ML-r2SCAN+rVV10 predicts that amorphous Ge48B23Ba19Si10 oxide (remark: a learned potential made the glass) has a formation energy per atom (E_form) of -2.3 eV/atom.
ML-r2SCAN+rVV10 gives melt-quenched amorphous Sr/Y-doped TiO2 (13 cation % Sr and 11 cation % Y) (remark: a learned potential made the glass) a formation energy per atom (E_form) of -3.4 eV/atom.